Machine-learning estimates, not calculations

Formula & Theory & Remark & Work of separation [J/m²] \\
\hline
LaPd3 (100) on titanium trisulfide (001) & ML-predicted r2SCAN+rVV10 & this method failed a lab check: work of separation & 1.78 \\